Surrogate-model predictions

Crystal & Space group & System & Functional & Remark & Result \\
\hline
fluorite-type CoSi$_{2}$ & Fm-3m & migration of the $\mathrm{La_{Co}}$–$\mathrm{V_{Co}}$ pair & surrogate DFT-r2SCAN & - & migration barrier 2.88 eV \\
beta-Ga$_{2}$O$_{3}$ & - & $\mathrm{Ge_{Ga}}$–$\mathrm{C_{O}}$ center & estimated DFT-HSE06 & shallow levels aren't counted & transition level below conduction band (+1/0) 1.04 eV \\